Estimates from a network trained on simulations for materials that may not exist

ML-r2SCAN+rVV10 gives PbTa2S7 [P21/m] a reflectance at 633 nm of 34.6 %.

ML-r2SCAN predicts that SrCu2P2 [I4/mmm] has a DOS-weighted average phonon frequency ωav of 173 1/cm.

ML-r2SCAN gives CaMgIr4Sn2 [R-3m] a K of 137 GPa.

ML-r2SCAN gives Gd2FeTiSiN3 [R-3m] a lowest energy among non-FM spin configurations, referenced to FM of -35 meV per magnetic atom.

ML-HSE06 predicts that Ba3YSi4Au8S16 [I222] has a predicted Eg^dir of 1.66 eV.

ML-r2SCAN predicts that Mg2HfTi2CN4 [C2/m] has a total magnetic moment per atom of 0.000 Bohr magnetons per atom.

ML-r2SCAN shifted to the HSE06 gap predicts that Rb3Pb2SrF9 [R3] has a n∞ of 1.563.

ML-r2SCAN predicts that Bi10P14O35 [P1] has a total magnetic moment per atom of 0.000 Bohr magnetons per atom.